SrNdGaO4 (#132), at 300 K | ML-r2SCAN | lattice thermal conductivity without isotope scattering 5 W/m-K
TiMoCo2Ge2 (P-4m2), temperature: 300 | ML-r2SCAN+rVV10 | mean κ_lat at 300 K with no phonon–isotope scattering (r2SCAN phonon BTE) 29 W/m-K
K2LiCa3Sb2As (#129) | ML-r2SCAN+rVV10 | mean κ_lat at 300 K with no phonon–isotope scattering (r2SCAN phonon BTE) 2.3 W/m-K
CdBeO2 (#129), temperature: 300 | ML-r2SCAN | mean κ_lat at 300 K with no phonon–isotope scattering (r2SCAN phonon BTE) 10 W/m-K
AlBi2O6 (P21/c), temperature: 300 | ML-r2SCAN | mean κ_lat at 300 K with no phonon–isotope scattering (r2SCAN phonon BTE) 4 W/m-K
MgH2 (P42/mnm), at 300 K | ML-r2SCAN | lattice thermal conductivity without isotope scattering 44 W/m-K
Ag6Ge4Si6As12S (#217), temperature: 300 | ML-r2SCAN | mean κ_lat at 300 K with no phonon–isotope scattering (r2SCAN phonon BTE) 0.5 W/m-K
KPuS2(CS3) (#194), at 300 K | ML-r2SCAN | lattice thermal conductivity without isotope scattering 0.7 W/m-K
LaSbSiO6 (#149) | ML-r2SCAN | mean κ_lat at 300 K with no phonon–isotope scattering (r2SCAN phonon BTE) 9 W/m-K
V6O7 (#148) | ML-r2SCAN | mean κ_lat at 300 K with no phonon–isotope scattering (r2SCAN phonon BTE) 17 W/m-K
Ag3VSe4 (P-43m), at 300 K | ML-r2SCAN+rVV10 | lattice thermal conductivity without isotope scattering 1.3 W/m-K
In16Sn8As6Se6S19 (Cm), at 300 K | ML-r2SCAN | lattice thermal conductivity without isotope scattering 1.6 W/m-K
Ag6Cd3Bi4Se9S3 (#146), temperature: 300 | ML-r2SCAN | mean κ_lat at 300 K with no phonon–isotope scattering (r2SCAN phonon BTE) 0.3 W/m-K
CaSeF (#12), at 300 K | ML-r2SCAN+rVV10 | lattice thermal conductivity without isotope scattering 4 W/m-K
Cd5OSe4 (#119) | ML-r2SCAN+rVV10 | mean κ_lat at 300 K with no phonon–isotope scattering (r2SCAN phonon BTE) 2.7 W/m-K
Cs3Nb(O2)4 (I-42m), at 300 K | ML-r2SCAN | lattice thermal conductivity without isotope scattering 0.7 W/m-K
Nd2TiO5 (Pnma) | ML-r2SCAN | mean κ_lat at 300 K with no phonon–isotope scattering (r2SCAN phonon BTE) 5 W/m-K
Ca2SiO4 (#130), at 300 K | ML-r2SCAN | lattice thermal conductivity without isotope scattering 4 W/m-K
Cu2PuO2(PO4)2 (#12), temperature: 300 | ML-r2SCAN | mean κ_lat at 300 K with no phonon–isotope scattering (r2SCAN phonon BTE) 2.5 W/m-K
Cs3BaSiSbF14 (#1), at 300 K | ML-r2SCAN | lattice thermal conductivity without isotope scattering 0.4 W/m-K
Cu2MnSnSe3S (#54), at 300 K | ML-r2SCAN | lattice thermal conductivity without isotope scattering 3.1 W/m-K
MgSc2O4 (Pnma) | ML-r2SCAN | mean κ_lat at 300 K with no phonon–isotope scattering (r2SCAN phonon BTE) 4 W/m-K
ordered BaSr0.5Ca0.5Si (#174), at 300 K | ML-r2SCAN | lattice thermal conductivity without isotope scattering 1.2 W/m-K
Sc2Lu4O9 (#165), temperature: 300 | ML-r2SCAN | mean κ_lat at 300 K with no phonon–isotope scattering (r2SCAN phonon BTE) 8 W/m-K